- TiSnSi in Pnma, (210) surface: ML-r²SCAN r²SCAN adsorption energy of O -1.50 eV
- Ca2Li3Ga in P63/mmc: ML-r2SCAN+rVV10 modulus of rigidity (G) 16.2 GPa
- tetragonal Ca10Ge6F in I-42m: ML-r²SCAN bulk modulus 43.7 GPa
- monoclinic thallium sodium manganese chloride (TlNaMnCl4) in P21/m: ML-r2SCAN+rVV10 conduction-band effective mass 1.31 m_e
- orthorhombic Ba4TeS3 in Cmmm: ML-r2SCAN+rVV10 (remark: without LO-TO splitting) ω_max(Γ) 206 cm-1
- triclinic BaLaO(PO4) in P-1: ML-r²SCAN (remark: without LO-TO splitting) ω_max(Γ) 1049 cm-1
- orthorhombic LiSc6Ni2 intermetallic in Immm, (011) facet: ML-r²SCAN work function Φ 3.27 eV
- Pm-3n W(100) on I4/mmm Pr2O2Te(102): ML-r2SCAN+rVV10 (remark: this method failed a lab check) interfacial work of separation 1.86 J/m^2